Source of all values: a machine-learned model estimating the named method's output, not calculations or measurements. Some random noise has been added.

Note that the surrogate HSE06 binding energy (positive if they attract) (between neutral defects) for the Au–H complex (Au_i–H_i) in cubic Y2O3 is 2.9 eV.
Applied to one Li atom in an interstitial position at the plane of contact between ZrSi2 (C49) and Si(110) (remark: an idealized interface), surrogate r²SCAN gives the energy of segregation (dopant at the optimal interface site minus dopant in the semiconductor) as -0.7 eV.
Note on a layer of CuAu(101) on a substrate of B-terminated aluminium diboride-type NbB2(0001) with 12.0 Mn atoms per square nanometre sandwiched between them (remark: not checked against measurements): work of separation with surrogate r²SCAN is 2.8 J m⁻².
In the case of a complex of a substitutional In dopant and a substitutional Pd dopant in α-Ge, the pairing energy for neutral pair from neutral constituents (positive means attraction) from surrogate HSE06 is 0.8 eV.
Question: For the (F_i + Al_i) complex in α-stannous oxide (#129), what is the binding energy of the complex (positive means attraction) for neutral pair from neutral constituents in surrogate HSE06? Answer: 1.38 eV.
Entry for Cu(001) on TaN-terminated ε-Fe2N-type Ta2N(-12-11) with an amount of Cl equivalent to 1/2 ML trapped beneath the film (remark: not checked against measurements): surrogate r²SCAN relaxed work of separation (cost per unit area of detaching the film, with the impurity on the more favourable face) = about 0.1 J m⁻².
The binding energy (positive if they attract) (between neutral defects) for the Hf<sub>i</sub>–N<sub>Si</sub> center in zinc blende SiGe (ordered arrangement of the alloy atoms), according to surrogate HSE06, is 2.59 eV.
Our surrogate r²SCAN estimate of the segregation energy per dopant atom for an extra F atom between lattice sites located at the Si(110)/Hf (hcp) boundary (remark: an idealized interface) is about -2.2 eV.
